Estimates for ideal, clean interfaces

Q: What does ML-estimated r2SCAN+rVV10 give for Nb6C5(11-1) covered by Ir2Si(001)?
A: The ideal work of separation is 4.47 J/m^2.

Task: estimate the ML-estimated r2SCAN+rVV10 result for CoPt(100) covered by Cu2SnTe3(101).
Answer: ideal work of separation 2.55 J/m^2

Q: What does ML-estimated r2SCAN+rVV10 give for Ti9Se2(010) covered by CuTe(001)?
A: The ideal work of separation is 1.12 J/m^2.

Q: What does ML-estimated r2SCAN+rVV10 give for Pd(111) covered by Rh(111)?
A: The ideal work of separation is 4.6 J/m^2.

Q: What does ML-estimated r2SCAN+rVV10 give for PbSe(111) covered by GaSb(111)A?
A: The ideal work of separation is 0.59 J/m^2.

Task: estimate the ML-estimated r2SCAN+rVV10 result for tetragonal MoO2(100) covered by NbRh3(111).
Answer: ideal work of separation 2.47 J/m^2

Q: What does ML-estimated r2SCAN+rVV10 give for CuInS2(101) covered by Nb4AlC3(0001) (remark: this method failed a lab check: work of separation)?
A: The ideal work of separation is 3.02 J/m^2.

Task: estimate the ML-estimated r2SCAN+rVV10 result for ZrTe2(0001) covered by Cr3Si(111).
Answer: ideal work of separation 1.61 J/m^2

Task: estimate the ML-estimated r2SCAN+rVV10 result for Cmcm TlI(001) on C2/m CuNbO3(110).
Answer: ideal work of separation 0.58 J/m^2

Task: estimate the ML-estimated r2SCAN+rVV10 result for Pnma Nd2S3(101) on P63/m PrBr3(10-10).
Answer: ideal work of separation 0.31 J/m^2

Task: estimate the ML-estimated r2SCAN+rVV10 result for GdScO3(001) covered by Sm2O2Se(01-11).
Answer: ideal work of separation 1.23 J/m^2

Q: What does ML-estimated r2SCAN+rVV10 give for ScRh3(111) covered by Hf(0001)?
A: The ideal work of separation is 5.12 J/m^2.

Task: estimate the ML-estimated r2SCAN+rVV10 result for Pb(001) on Mo2B(101) (CuAl2 structure) (remark: this method has passed no lab check, and failed one on pairs that react).
Answer: ideal work of separation 2.19 J/m^2

Q: What does ML-estimated r2SCAN+rVV10 give for Pb(100) covered by Nb4AlC3(0001)?
A: The ideal work of separation is 2.34 J/m^2.

Q: What does ML-estimated r2SCAN+rVV10 give for MoSe2(0001) covered by PrPt2(100) (remark: this method failed a lab check: work of separation)?
A: The ideal work of separation is 0.94 J/m^2.

Task: estimate the ML-estimated r2SCAN+rVV10 result for the BaO(001) (rock salt type)–Bi(0001) interface (remark: this method failed a lab check: a work of adhesion's change between two substrates).
Answer: ideal work of separation 0.39 J/m^2

Q: What does ML-estimated r2SCAN+rVV10 give for LaTe(100) covered by Nb2Se3(10-1)?
A: The ideal work of separation is 1.1 J/m^2.

Task: estimate the ML-estimated r2SCAN+rVV10 result for TaB(111) covered by Ti(10-10).
Answer: ideal work of separation 4.98 J/m^2

Task: estimate the ML-estimated r2SCAN+rVV10 result for BaMoO3(100) covered by YbSi2(11-21).
Answer: ideal work of separation 2.04 J/m^2

Task: estimate the ML-estimated r2SCAN+rVV10 result for Ti2GaN(0001) covered by CuTe(001).
Answer: ideal work of separation 2.24 J/m^2

Q: What does ML-estimated r2SCAN+rVV10 give for Ni3Si(110) covered by YMg(100)?
A: The ideal work of separation is 3.97 J/m^2.

Task: estimate the ML-estimated r2SCAN+rVV10 result for Pt3Si(110) covered by YbSi2(10-11).
Answer: ideal work of separation 3.09 J/m^2

Task: estimate the ML-estimated r2SCAN+rVV10 result for MnS(100) covered by Ge2Sb2Te5(0001).
Answer: ideal work of separation 0.4 J/m^2

Task: estimate the ML-estimated r2SCAN+rVV10 result for cubic CdSe(100) covered by CaCl2(010).
Answer: ideal work of separation 0.58 J/m^2

Task: estimate the ML-estimated r2SCAN+rVV10 result for BaZrO3(110) covered by NaO(10-10).
Answer: ideal work of separation 1.96 J/m^2

Q: What does ML-estimated r2SCAN+rVV10 give for ZnGeP2(100) covered by Ni3Si(100) (remark: this method failed a lab check: work of separation)?
A: The ideal work of separation is 2.88 J/m^2.

Task: estimate the ML-estimated r2SCAN+rVV10 result for AlB2(0001) covered by TiGe2(111).
Answer: ideal work of separation 1.9 J/m^2

Task: estimate the ML-estimated r2SCAN+rVV10 result for cubic HfO2(110) covered by MnPt(110) (remark: this method failed a lab check: work of separation).
Answer: ideal work of separation 1.75 J/m^2

Q: What does ML-estimated r2SCAN+rVV10 give for Nb3Au(111) covered by TiRu(111)?
A: The ideal work of separation is 5.73 J/m^2.

Q: What does ML-estimated r2SCAN+rVV10 give for P63/mmc Zn(0001) on I4/mcm KN3(100) (remark: this method failed a lab check: work of separation)?
A: The ideal work of separation is 0.38 J/m^2.

Q: What does ML-estimated r2SCAN+rVV10 give for V(100) covered by PtTe2(0001)?
A: The ideal work of separation is 2.18 J/m^2.

Q: What does ML-estimated r2SCAN+rVV10 give for Cmcm HfGe2(010) on Pnma TiSi(001)?
A: The ideal work of separation is 2.75 J/m^2.